Values estimated by a neural network for known or invented materials (not calculations)

| compound | space group | case | theory | formation energy of a close antisite pair [eV] |
|---|---|---|---|---|
| LaCu4SnP2 | P4/nmm | Cu and Sn on each other's sites, charge: 0 | ML-r²SCAN | 1.90 |
| C₃H₇MnNO₆ | Pna2₁, No. 33 | single C ↔ Mn site swap, charge: 0 | ML-r2SCAN+U | 2.97 |
| C₃₈H₃₂O₄Si₄ | P-1, No. 2 | single C ↔ Si site swap, charge: 0 | ML-r2SCAN+rVV10 | 2.73 |
| rhodium arsenide (RhAs₂) | P2₁/c, No. 14 | single As ↔ Rh site swap, charge: 0 | ML-r²SCAN | 4.46 |
| intermetallic BaBi₂Sn₂ | I4/mmm, No. 139 | single Sn ↔ Bi site swap, charge: 0 | ML-r²SCAN | 0.32 |
| molybdenum silicide (Mo₃Si₂) | P-3, No. 147 | single Si ↔ Mo site swap, charge: 0 | ML-r²SCAN | 2.89 |
| SrSe₂O₄ | Pbcm, No. 57 | single Se ↔ Sr site swap, charge: 0 | ML-r²SCAN | 3.54 |
| TcNi3 | Pm-3m | Tc and Ni on each other's sites, charge: 0 | ML-r²SCAN | 0.49 |
| ordered Hg₀.₈Zn₀.₂Te | P3m1, No. 156 | single Zn ↔ Hg site swap, charge: 0 | ML-r2SCAN+rVV10 | -0.08 |
| hafnium cobalt rhodium carbide (Hf₃Co₃Rh₂C₃) | Cmmm, No. 65 | single Co ↔ Hf site swap, charge: 0 | ML-r²SCAN | 2.59 |
| intermetallic Pd₈In₂Bi | C2/m, No. 12 | single Bi ↔ Pd site swap, charge: 0 | ML-r²SCAN | 1.32 |
| gold beryllium silicide (AuBe₇Si) | P-3m1, No. 164 | single Be ↔ Si site swap, charge: 0 | ML-r²SCAN | 0.10 |
| Sr3IrAg | C2/m | Ag and Ir on each other's sites, charge: 0 | ML-r²SCAN | 0.41 |
| tantalum molybdenum carbide (TaMoC) | P3m1, No. 156 | single C ↔ Mo site swap, charge: 0 | ML-r²SCAN | 10.95 |
| NiCo₂VNb₂Ge₃ | Pnma, No. 62 | single Ni ↔ V site swap, charge: 0 | ML-r²SCAN | 1.09 |
| HfBaGe₃O₉ | C2/m, No. 12 | single Hf ↔ Ge site swap, charge: 0 | ML-r²SCAN | 1.22 |
| strontium tantalum oxide (Sr₆TaO₈) | Fm-3m, No. 225 | single Sr ↔ Ta site swap, charge: 0 | ML-r²SCAN | 3.09 |
| intermetallic Ti₂PdCu₃Al₂ | Pbcn, No. 60 | single Al ↔ Pd site swap, charge: 0 | ML-r²SCAN | 0.65 |
| intermetallic Sc₆CoGa₂ | P-62m, No. 189 | single Ga ↔ Co site swap, charge: 0 | ML-r²SCAN | 0.66 |
| strontium aluminum phosphide (SrAlP) | I-43m, No. 217 | single Al ↔ P site swap, charge: 0 | ML-r2SCAN+rVV10 | 2.11 |
| ScFeCo2C | P4/mmm | Sc and Fe on each other's sites, charge: 0 | ML-r²SCAN | 2.15 |
| ordered Ga₀.₈₇₅Al₀.₁₂₅As | F-43m, No. 216 | single Al ↔ Ga site swap, charge: 0 | ML-r2SCAN+rVV10 | -0.05 |
| PSb2O5 | Pnma | Sb and P on each other's sites, charge: 0 | ML-r2SCAN+U | 2.83 |
| magnesium nickel boride (MgNi₃B₂) | P6₄22, No. 181 | single Mg ↔ Ni site swap, charge: 0 | ML-r²SCAN | 2.39 |
| tungsten aluminum carbide (W₄AlC₃) | C2, No. 5 | single Al ↔ W site swap, charge: 0 | ML-r²SCAN | 1.79 |
| yttrium tantalum oxide (YTaO₄) | Pnc2, No. 30 | single Y ↔ Ta site swap, charge: 0 | ML-r²SCAN | 1.94 |
| TiRu7 | P-6m2 | Ti and Ru on each other's sites, charge: 0 | ML-r²SCAN | -0.15 |
| strontium telluride (SrTe) | R3m, No. 160 | single Sr ↔ Te site swap, charge: 0 | ML-r2SCAN+rVV10 | 9.54 |
| VMg5 | P6/mmm | V and Mg on each other's sites, charge: 0 | ML-r²SCAN | 0.71 |
| barium lanthanum cadmium selenide (BaLa₂CdSe₅) | I4/mcm, No. 140 | single Cd ↔ La site swap, charge: 0 | ML-r²SCAN | 1.87 |
| ordered Ga₀.₅In₀.₅N | Pmc2₁, No. 26 | single In ↔ Ga site swap, charge: 0 | ML-r²SCAN | -0.07 |
| cobalt nickel silicide (CoNi₂Si₆) | P-3m1, No. 164 | single Ni ↔ Si site swap, charge: 0 | ML-r²SCAN | 1.88 |